| crystal | functional | remark | formation energy [eV/atom] |
|---|---|---|---|
| a-Sn0.6Si0.19In0.15Ta0.06O1.955 | ML-r²SCAN+rVV10 | a learned potential made the glass | -2.04 |
| Cu0.67Ni0.2Nb0.13 metallic glass | ML-DFT (r2SCAN) | a learned potential made the glass | 0.08 |
| a-Si0.53Te0.47 | ML-r²SCAN+rVV10 | a learned potential made the glass | 0.08 |
| a-Nb0.3Si0.37N0.15H0.18 (2.413 g/cc) | ML-r²SCAN+rVV10 | a learned potential made the glass | -0.29 |
| amorphous Si58N34H8 at 2.205 g/cm³ | ML-r²SCAN+rVV10 | a learned potential made the glass | -0.46 |
| a-Co0.41Ta0.14Si0.18B0.27 | ML-DFT (r2SCAN) | a learned potential made the glass | -0.21 |
| a-Ta0.56Zr0.28Ti0.16O2.28 | ML-r²SCAN+rVV10 | a learned potential made the glass | -3.24 |
| a-Si0.64Ta0.28Al0.08O2.1 | ML-r²SCAN+rVV10 | a learned potential made the glass | -2.97 |
| amorphous Ta62Na38 oxide | ML-r²SCAN+rVV10 | a learned potential made the glass | -2.85 |
| a-Al0.68Zr0.21Ti0.11O1.66 | ML-r²SCAN+rVV10 | a learned potential made the glass | -3.34 |
| amorphous Zn38Ge29Si28Ga5 oxide | ML-r²SCAN+rVV10 | a learned potential made the glass | -2.08 |
| amorphous Sn50Co33Mg11W6 oxide | ML-r²SCAN+rVV10 | a learned potential made the glass | -1.90 |
| a-Si–N (13 at.% Si and 87 at.% N, 3.115 g/cc) | ML-r²SCAN+rVV10 | a learned potential made the glass | 0.08 |
| a-W0.52Ti0.48O2.52 | ML-r²SCAN+rVV10 | a learned potential made the glass | -2.66 |
| a-Hf0.86Zr0.05Lu0.05Si0.04O1.98 | ML-r²SCAN+rVV10 | a learned potential made the glass | -3.71 |
| amorphous Co30B29Cu19Si22 | ML-DFT (r2SCAN) | a learned potential made the glass | -0.04 |
| amorphous Si68B17Al9Ba6 oxynitride with 50% N | ML-r²SCAN+rVV10 | a learned potential made the glass | -1.94 |
| amorphous hafnium aluminum magnesium oxynitride (Al/(Hf+Al+Mg) = 0.38, Mg/(Hf+Al+Mg) = 0.18, N/(N+O) = 0.07) | ML-r²SCAN+rVV10 | a learned potential made the glass | -3.28 |
| Co0.82Mo0.03P0.11C0.04 metallic glass | ML-DFT (r2SCAN) | a learned potential made the glass | 0.05 |
| a-Si0.65Ti0.25Sr0.1O1.9 | ML-r²SCAN+rVV10 | a learned potential made the glass | -3.10 |
| Ti0.83La0.17 metallic glass (2.199 g/cc) | ML-r²SCAN+rVV10 | a learned potential made the glass | 0.30 |
| a-Hf0.34Ga0.1Te0.56 | ML-r²SCAN+rVV10 | a learned potential made the glass | -0.61 |
| a-Zr0.13Si0.49N0.38 (2.763 g/cc) | ML-r²SCAN+rVV10 | a learned potential made the glass | -0.80 |
| amorphous B58Co42 oxide | ML-r²SCAN+rVV10 | a learned potential made the glass | -2.15 |